Neural-network predictions for known or invented materials (not calculations)

ML-r2SCAN meta-GGA run on Ra2Fe3O10 (space group P-1) finished: log moment slope with log volume = 0.21
ML-r2SCAN+rVV10 run on P14H12MnN2O4S (space group P-1) finished: log moment slope with log volume = -0.02
ML-r2SCAN meta-GGA run on Zr3CoIr2Si3 (space group P-62m) finished: log moment slope with log volume = 3.78
ML-r2SCAN+U run on Mn4Te4O17(O2) (space group P1) finished: log moment slope with log volume = 0.27
ML-r2SCAN meta-GGA run on Pd8Co (space group I4/mmm) finished: log moment slope with log volume = 0.29
ML-r2SCAN+U run on NiAs2O5 (space group C2/c) finished: log moment slope with log volume = 0.02
ML-r2SCAN meta-GGA run on Cu3In8SnS16 (space group R3m) finished: log moment slope with log volume = 0.37
ML-r2SCAN+U run on Mn3Fe2Zn(PO4)6 (space group P1) finished: log moment slope with log volume = 0.16
ML-r2SCAN meta-GGA run on CaMnRuC2 (space group I-4m2) finished: log moment slope with log volume = 0.93
ML-r2SCAN+U run on SrCr2(SeO3)4 (space group P2/m) finished: log moment slope with log volume = 0.07
ML-r2SCAN meta-GGA run on TbRuC (space group P4_2/mmc) (remark: 4f moments left out) finished: log moment slope with log volume = 3.60
ML-r2SCAN meta-GGA run on Ba2TiRuS6 (space group Fm-3m) finished: log moment slope with log volume = 0.84
ML-r2SCAN+U run on Mn2Fe15S18O6 (space group P-1) finished: log moment slope with log volume = 0.26
ML-r2SCAN+U run on Ca8Co5Gd3O20 (space group P1) finished: log moment slope with log volume = 0.16
ML-r2SCAN meta-GGA run on VPd9Sb2 (space group P4/mmm) finished: log moment slope with log volume = 1.15
ML-r2SCAN+rVV10 run on PdVTe4 (space group Cm) finished: log moment slope with log volume = 0.76
ML-r2SCAN+rVV10 run on TaV2O6 (space group P4/mmm) finished: log moment slope with log volume = 0.40
ML-r2SCAN meta-GGA run on Sc2CrC2 (space group C2/m) finished: log moment slope with log volume = 2.53
ML-r2SCAN meta-GGA run on Ta3Cr3P (space group Fd-3m) finished: log moment slope with log volume = 9.77
ML-r2SCAN meta-GGA run on YZn3CuNi (space group Pmc21) finished: log moment slope with log volume = 2.45
ML-r2SCAN+U run on Ca2MnF6 (space group P-3m1) finished: log moment slope with log volume = 0.00
ML-r2SCAN meta-GGA run on BaCe2CoS5 (space group P-1) finished: log moment slope with log volume = 0.22
ML-r2SCAN meta-GGA run on ZnCuPtAl (space group I-4m2) finished: log moment slope with log volume = 0.72
ML-r2SCAN meta-GGA run on La3Mn2Ge5Pt4 (space group P-6m2) finished: log moment slope with log volume = 0.53
ML-r2SCAN meta-GGA run on V3Cr2P6 (space group P4222) finished: log moment slope with log volume = 2.56
ML-r2SCAN meta-GGA run on MoRh6Pd (space group P4/mmm) finished: log moment slope with log volume = 8.01
ML-r2SCAN meta-GGA run on TiIr5Cu4 (space group P4/mmm) finished: log moment slope with log volume = 5.72
ML-r2SCAN meta-GGA run on NdMgNi4Ag7 (space group F-43m) (remark: 4f moments left out) finished: log moment slope with log volume = 4.22
ML-r2SCAN meta-GGA run on BaSrIr (space group R-3m) finished: log moment slope with log volume = -0.61